These notes report only estimates from a machine-learned model of what the named methods would give, not calculations or measurements. Some random noise has been added.

Result for the MgAsV cluster in diamond cubic silicon (Fd-3m, No. 227) (remark: all defects neutral), ML-DFT-HSE06 level, overall binding energy: 4.3 eV.
Applied to Nb on Si's site next to interstitial S in diamond cubic Si (Fd-3m), ML-DFT-HSE06 gives the binding energy (positive if they attract) (between neutral defects) as about 2.9 eV.
ML-DFT-HSE06 predicts the binding energy E_b (neutral pair from neutral constituents, energy cost of separating the pair) for a N–N defect pair (N(i)–N(i)) in diamond cubic silicon (Fd-3m) to be about 1.1 eV.
We consider a complex of an interstitial Co atom and substitutional vanadium in germanium (Ge), for which the ML-DFT-HSE06 complex binding energy (neutral defects, energy cost of separating the pair) is 1.3 eV.
At the ML-DFT-HSE06 level, the pairing energy for neutral pair from neutral constituents (positive = bound) for a nearest-neighbor Co_Si–Ag_Si pair in zinc-blende Si₀.₅Ge₀.₅ (modeled as an ordered alloy) is 0.3 eV.
Entry for Co_Ge-Nb_Ge in Ge (germanium): ML-DFT-HSE06 E_bind (energy cost of separating the pair) for neutral defects = 2.0 eV.
For a system consisting of F<sub>Ge</sub>-Sn<sub>Ge</sub> in zinc-blende Si<sub>0.5</sub>Ge<sub>0.5</sub> (an ordered alloy), the ML-DFT-HSE06 binding energy (positive if they attract) (between neutral defects) is about 0.6 eV.
In ML-DFT-HSE06, the binding energy (positive if they attract) (between neutral defects) associated with Sb on Si's site next to interstitial Sc in diamond cubic Si (Fd-3m) is 0.39 eV.
With the ML-DFT-HSE06 functional, the binding energy (> 0 is attractive) for neutral pair from neutral constituents for F on Si's site next to Ta on Ge's site in zinc-blende SiGe (F-43m, an ordered alloy) works out to 2.2 eV.
Entry for Sr on Ge's site next to interstitial Pt in zinc-blende SiGe (F-43m, an ordered alloy): ML-DFT-HSE06 binding energy of the complex for neutral defects (positive = bound) = 3.21 eV.
Next is an interstitial scandium atom next to substitutional magnesium on the silicon site in zincblende SiGe (long-range-ordered alloy), where ML-DFT-HSE06 puts the binding energy Eb (neutral defects, positive means attraction) at about 2.35 eV.
Next is the SZn3V complex in diamond-cubic germanium (remark: all defects neutral), where ML-DFT-HSE06 puts the cumulative binding energy at about 5.2 eV.
